Surrogate-model predictions

formula; method; remark; work of separation [J/m²]
tetragonal CuAu(110) on top of cubic NbO(100); ML-predicted r2SCAN+rVV10; -; 3.22
I41/amd Sn(101) on Pnma SnS(100); ML-predicted r2SCAN+rVV10; this method failed a lab check: work of separation; 0.46
tetragonal Bi2O2Te(101) on top of tetragonal Li2CN2(101); ML-predicted r2SCAN+rVV10; -; 0.4
I4/m Ti5Te4(110) on I4/mmm RbAgO(110); ML-predicted r2SCAN+rVV10; this method failed a lab check: work of separation; 0.32
orthorhombic Ru2Si(010) on top of hexagonal Ti2GaC(0001); ML-predicted r2SCAN+rVV10; -; 5.44
fcc Pt(100) on top of TaN(10-10) (P-62m); ML-predicted r2SCAN+rVV10; -; 4.63
tetragonal Zr2Si(101) on top of CsCl-type PrHg(100); ML-predicted r2SCAN+rVV10; -; 2.56
rock-salt KF(100) on top of orthorhombic La3TaO7(001); ML-predicted r2SCAN+rVV10; -; 0.84
L12 ThRh3(111) on top of trigonal BaZnO2(0001); ML-predicted r2SCAN+rVV10; this method failed a lab check: work of separation; 2.09
B2 ErMg(110) on top of hexagonal ScB2(10-11); ML-predicted r2SCAN+rVV10; -; 2.66
rhombohedral AlF3(10-14) on top of orthorhombic Si2CN4(100); ML-predicted r2SCAN+rVV10; -; 1.22
NaCl-type NaH(100) on top of tetragonal Dy2O2Te(101); ML-predicted r2SCAN+rVV10; -; 0.45
hexagonal Nb2GaC(0001) on top of orthorhombic BaCu2Se2(101); ML-predicted r2SCAN+rVV10; this method failed a lab check: work of separation; 2.81
P-3m1 Ag2F(10-10) on R-3m Ba3Nb2O8(01-15); ML-predicted r2SCAN+rVV10; this method failed a lab check: work of separation; 0.97
hexagonal WN(10-10) on top of cubic Ge(111); ML-predicted r2SCAN+rVV10; this method failed a lab check: work of separation; 1.42
orthorhombic HfSi(110) on top of tetragonal NbAs(103); ML-predicted r2SCAN+rVV10; -; 2.31
bcc Mo(110) on top of hexagonal Ti2InN(0001); ML-predicted r2SCAN+rVV10; -; 5.2
cubic PdCu3(110) on top of hexagonal LaCu2(0001); ML-predicted r2SCAN+rVV10; -; 3.5
Zn(0001)/HfC(110); ML-predicted r2SCAN+rVV10; this method has passed no lab check, and failed one on pairs that react; 3.09
tetragonal BaMoO4(001) on top of hexagonal ZnS(10-10); ML-predicted r2SCAN+rVV10; -; 0.57
cubic LuPd(100) on top of cubic PtSn2(111); ML-predicted r2SCAN+rVV10; -; 2.43
monoclinic Hf2Te(001) on top of δ-Ni2Si(001); ML-predicted r2SCAN+rVV10; -; 2.19
orthorhombic ScSi(010) on top of hexagonal Nb2GaC(0001); ML-predicted r2SCAN+rVV10; -; 3.12
orthorhombic YSi(010) on top of hexagonal AlB2(0001); ML-predicted r2SCAN+rVV10; -; 2.66